These calculated values have been blurred a little, so none is exact

Crystal & Symmetry & System & Theory & Remark & Result \\
\hline
silicon & - & Au at a site normally held by Si next to one Mn atom in an interstitial position & approximate HSE06 & - & binding energy (positive if they attract) (Au_Si(-1) + Mn_i(+1) → Au_Si–Mn_i(0)) 1.26 eV \\
4H-SiC & - & complex of the Si_C substitutional defect and one N atom in place of a host C atom at nearest-neighbour separation & approximate HSE06 & at or just beyond a band edge in HSE06 & +2/+1 thermodynamic level below the CBM 3.16 eV \\
fcc Ni & - & vacancy-mediated Al_Ni (V_Ni partner) & approximate r2SCAN & - & rate-limiting migration barrier (in all three dimensions) 0.93 eV \\
cubic Sc2O3 & Ia-3 & Mg in place of one Sc atom & approximate HSE06 & the host may rearrange around Mg_Sc(+1) & +1/0 ionization level above the VBM 0.83 eV \\
bulk 2H-WSe2 & - & vacant W site beside Ta replacing a W atom & approximate HSE06 & - & thermodynamic 0/-1 level above the valence band 0.22 eV \\
Y2O3 & - & Pd atom at an interstitial site, q = +2, bixbyite, unpaired electrons: 2 & approximate r2SCAN & If the spin changes on the way, to 0 unpaired electrons, the barrier in r2SCAN could be as low as 1.27 eV; If the spin changes on the way, to 0 unpaired electrons, the barrier in HSE06 could be as low as 1.28 eV & kinetic barrier to long-range diffusion (in all three dimensions) 1.9 eV \\
wurtzite AlN & - & germanium replacing an aluminum atom next to titanium on the aluminum site & approximate HSE06 & - & binding energy for all-neutral constituents 0.71 eV \\
hexagonal La2O3 & P-3m1 & Si substituting for La paired with Sr at a La site & approximate HSE06 & - & binding energy (positive if they attract) (Si_La(-1) + Sr_La(-1) → Si_La–Sr_La(-2)) -0.05 eV \\
zinc-blende GaAs & - & O on the As sublattice next to N on the As sublattice & approximate HSE06 & - & complex binding energy with E_F at the valence band's top -0.07 eV \\
corundum (Al2O3) & - & C substituting for O immediately neighbouring Ti at a site normally held by Al & approximate HSE06 & - & binding energy (positive if they attract) (Fermi level at mid-gap) 1.93 eV \\
monoclinic ZrO2 & P21/c & nearest-neighbour pair of a single Al atom replacing Zr and Ge occupying one Zr site & approximate HSE06 & the host may rearrange around Al_Zr–Ge_Zr(+2); the host may rearrange around Al_Zr(+1) & binding energy (positive if they attract) (Al_Zr(+1) + Ge_Zr(+1) → Al_Zr–Ge_Zr(+2)) 0.09 eV \\
low quartz (SiO2) & - & first-neighbour pair formed by S at a site normally held by O and an empty O lattice site & approximate HSE06 & S_O–v_O(+2) has rearranged away from the named sites; S_O–v_O(+2) may not be converged & transition level above valence band (+2/0) 2.66 eV \\